Estimates, from a fitted model

Columns: ML-estimated thermal conductivity [W/(m K)]; ML-estimated bulk modulus [gigapascals]; ML-estimated enthalpy of formation [eV atom⁻¹]
S7Br2 1.6 9 -0.06
Hg₃I₂O₂ 0.63 34 -0.48
PrMg₃P₃ 3.2 61 -1.1
Mn₂Te₅ 1.3 30 -0.35
Eu₂Lu₂O₂₁Si₆Yb₂ 4.3 140 -3.5
Ag3SiPt7 47 210 -0.18
SrFPbBiSe₃ 0.67 43 -1.4
Tb₃CeTe₆ 0.74 54 -1.6
Zr₀.₉Ti₀.₁C₀.₉₉ 28 220 -1.1
orthorhombic Zr₀.₅₈Mo₀.₄₂B (Pnma) 42 230 -0.8
CuSb₂Fe 13 90 -0.07
GdOSbSe₂ 1.5 60 -1.7
Pd3Ti2Se2 1.3 120 -0.8
Ba2Zn2Sb3 1.1 41 -0.77
cubic Hg₀.₉Zn₀.₁Te (F4̄3m) 1.0 44 -0.19
NaSmAs₄O₁₂ 2.9 73 -2.0
La₂Ti₂Se₇ 0.57 61 -1.7
HgAs 1.4 40 0.02
CdPdAl 56 110 -0.55
Na₂₄Ca₂Sn₂Te₃N₁₀ 1.9 41 -0.49
Ba₃MgGa₆Si₃Se₁₉ 0.63 40 -1.1
Tl₁₂Nb₂Bi₆S₂₁Pd 0.45 29 -0.47
Ca₂.₉₅₈Mn₀.₀₀₃Fe₀.₀₉₇Mg₀.₀₀₂Al₁.₉₄Si₃O₁₂ 7.1 170 -3.4
Zn₈Sn₃Si 23 61 0.00
O4SSiTb2 (Pbcm) 2.4 120 -3.4
Fe2Ge3O9 6.8 100 -1.8
OAs4 2.6 23 -0.36
orthorhombic Ca₀.₉₅Ba₀.₀₅Fe₄As₃ (Pnma) 2.6 90 -0.39
Cd₀.₇Sr₀.₃F₂ 1.9 78 -3.0
Rb3Bi2I6Cl3 0.24 14 -1.1
Ca₁.₀₀₄Mg₀.₉₈₂Mn₀.₀₀₂₉C₂Cd₀.₀₀₀₂Fe₀.₀₁₁O₆ 5.7 100 -2.4
Bi0.92Ga0.08F3 0.9 42 -2.4